Surrogate-model predictions

anatase (O₂Ti), lanthanum–tantalum defect pair (La_Ti–Ta_Ti) by ML-estimated HSE06 hybrid DFT (remark: shallow levels aren't counted) -> transition level above valence band (+2/+1) 0.82 eV
cuprite (Cu₂O), iodine–iron defect pair (I_O–Feᵢ) by ML-estimated HSE06 hybrid DFT (remark: shallow levels aren't counted) -> transition level above valence band (+1/0) 1.13 eV
3C-CSi (F4̄3m, #216), chlorine–magnesium defect pair (Cl_C–Mg_Si) by ML-HSE06 hybrid DFT (remark: shallow levels aren't counted) -> transition level above valence band (+2/+1) 0.02 eV
α-Al2O3 (R-3c), Ca on Al's site next to Lu on Al's site by ML-predicted HSE06 hybrid DFT (remark: shallow levels aren't counted) -> transition level above valence band (0/-1) 1.19 eV